Output of a DFT surrogate.

We ran ML-r2SCAN meta-GGA on amorphous Fe-Ti-B (31 at.% Ti and 13 at.% B, balance Fe) (remark: a learned potential made the glass; the modulus is about 15% above a fully relaxed glass's) and found that its E-modulus is 136 GPa.

We ran ML-r2SCAN+rVV10 on amorphous Ga22Te78 (remark: a learned potential made the glass) and found that its E-modulus is 22.1 GPa.

When amorphous In66Ga18Sn16 oxide is calculated with ML-r2SCAN+rVV10 (remark: a learned potential made the glass), the E-modulus is 113 GPa.

When amorphous Si-B-Ta-N (22 at.% B, 13 at.% Ta and 12 at.% N, balance Si, 2.394 g/cm3) is calculated with ML-r2SCAN+rVV10 (remark: a learned potential made the glass), the E-modulus is 147 GPa.

We ran ML-r2SCAN+rVV10 on amorphous Si-Cu-N (15 at.% Cu and 13 at.% N, balance Si, 2.510 g/cm3) (remark: a learned potential made the glass) and found that its E-modulus is 131 GPa.

We ran ML-r2SCAN+rVV10 on amorphous SiBBaON (22.5 at.% Si, 13.8 at.% B, 1.9 at.% Ba, 50 at.% O and 11.7 at.% N) (remark: a learned potential made the glass) and found that its E-modulus is 63 GPa.

We ran ML-r2SCAN+rVV10 on amorphous Te-Si-Sb (26 at.% Si and 15 at.% Sb, balance Te) (remark: a learned potential made the glass) and found that its E-modulus is 19.1 GPa.

We ran ML-r2SCAN meta-GGA on amorphous Fe-Co-Si-B (16 at.% Co, 15 at.% Si and 5 at.% B, balance Fe) (remark: a learned potential made the glass; the modulus is about 15% above a fully relaxed glass's) and found that its E-modulus is 159 GPa.

When non-crystalline Ta₀.₉₃B₀.₀₇O₁.₆₅N₀.₅₂ is calculated with ML-r2SCAN+rVV10 (remark: a learned potential made the glass), the E-modulus is 115 GPa.

We ran ML-r2SCAN+rVV10 on amorphous Si0.802C0.198:H (4 at.% H, 1.983 g/cm3) (remark: a learned potential made the glass) and found that its E-modulus is 90 GPa.

We ran ML-r2SCAN+rVV10 on amorphous Ta53Zr19Al16Si12 oxide (remark: a learned potential made the glass) and found that its E-modulus is 97 GPa.

We ran ML-r2SCAN+rVV10 on amorphous Ti36Zr26Fe23Hf15 oxide (remark: a learned potential made the glass) and found that its E-modulus is 125 GPa.

When amorphous Fe-B-C-Pb (20 at.% B, 15 at.% C and 7 at.% Pb, balance Fe) is calculated with ML-r2SCAN meta-GGA (remark: a learned potential made the glass; the modulus is about 15% above a fully relaxed glass's), the E-modulus is 150 GPa.

When amorphous Si14La18Te52Se16 is calculated with ML-r2SCAN+rVV10 (remark: a learned potential made the glass), the E-modulus is 23.0 GPa.

When amorphous La60Au40 oxide is calculated with ML-r2SCAN+rVV10 (remark: a learned potential made the glass), the E-modulus is 65 GPa.

When amorphous Ge-Te-Sb-As (23 at.% Te, 17 at.% Sb and 7 at.% As, balance Ge) is calculated with ML-r2SCAN+rVV10 (remark: a learned potential made the glass), the E-modulus is 42.2 GPa.

When amorphous lanthanum tantalum zirconium oxide (Ta/(La+Ta+Zr) = 0.16, Zr/(La+Ta+Zr) = 0.1) is calculated with ML-r2SCAN+rVV10 (remark: a learned potential made the glass), the E-modulus is 87 GPa.

We ran ML-r2SCAN+rVV10 on amorphous Te53Si40Zr7 oxide (remark: a learned potential made the glass) and found that its E-modulus is 54 GPa.

We ran ML-r2SCAN meta-GGA on amorphous Fe-Co-Zr (14 at.% Co and 10 at.% Zr, balance Fe) (remark: a learned potential made the glass; the modulus is about 15% above a fully relaxed glass's) and found that its E-modulus is 138 GPa.

We ran ML-r2SCAN+rVV10 on amorphous SiGeON (17.3 at.% Si, 17.3 at.% Ge, 58.3 at.% O and 7.2 at.% N) (remark: a learned potential made the glass) and found that its E-modulus is 65 GPa.

We ran ML-r2SCAN+rVV10 on amorphous hafnium lutetium zirconium oxide (Lu/(Hf+Lu+Zr) = 0.24, Zr/(Hf+Lu+Zr) = 0.16) (remark: a learned potential made the glass) and found that its E-modulus is 140 GPa.

When amorphous Ga62Zr33Hf5 oxide is calculated with ML-r2SCAN+rVV10 (remark: a learned potential made the glass), the E-modulus is 123 GPa.

We ran ML-r2SCAN+rVV10 on amorphous Te-Si-Ge-P (25 at.% Si, 24 at.% Ge and 9 at.% P, balance Te) (remark: a learned potential made the glass) and found that its E-modulus is 30.4 GPa.

When amorphous Cu-Co-Ta (19 at.% Co and 17 at.% Ta, balance Cu) is calculated with ML-r2SCAN meta-GGA (remark: a learned potential made the glass; the modulus is about 15% above a fully relaxed glass's), the E-modulus is 115 GPa.